La₃BiPd₂ (space group P4/mmm) / ML-r²SCAN / interband ε2 (5 eV): 9.5
Hf₄Ga₂CO (space group P3̄m1) / ML-r²SCAN / interband ε2 (5 eV): 7.71
SnPt₆Sb (space group P4/mmm) / ML-r²SCAN / interband ε2 (5 eV): 9.0
Cu₃GeAl₈ (space group R3m) / ML-r²SCAN / interband ε2 (5 eV): 4.27
Pd₃AuGe₂ (space group Ibam) / ML-r²SCAN / interband ε2 (5 eV): 7.07
Al₃CrCo₂Ni₁₂Mo₆ (space group P2/m) / ML-r²SCAN / interband ε2 (5 eV): 8.8
Sr₃IrGa₃ (space group C2/m) / ML-r²SCAN / interband ε2 (5 eV): 4.44
Ga₃PtAl₃Ge₂ (space group P6̄2m) / ML-r²SCAN / interband ε2 (5 eV): 5.95
BaAl2Pt9 (space group P6/mmm) / ML-r²SCAN / interband ε2 (5 eV): 5.68
HfIn₄Pt (space group C2/m) / ML-r²SCAN / interband ε2 (5 eV): 6.93
Sr₅Al₂ZnAg₆Sn (space group C2/c) / ML-r²SCAN / interband ε2 (5 eV): 3.73
AgS₄ (space group P2₁/c) / ML-r2SCAN+rVV10 / interband ε2 (5 eV): 5.08
Mg₁₂Ti₂Fe₂Rh₂W (space group I4mm) / ML-r²SCAN / interband ε2 (5 eV): 5.18
HfNbIn₆ (space group P6̄2m) / ML-r²SCAN / interband ε2 (5 eV): 10.1
Ca₃Sc₂Ga₉Rh₁₄Au₁₂ (space group P3m1) / ML-r²SCAN / interband ε2 (5 eV): 6.91
Mg₈Pd₂Cu (space group C2/m) / ML-r²SCAN / interband ε2 (5 eV): 2.30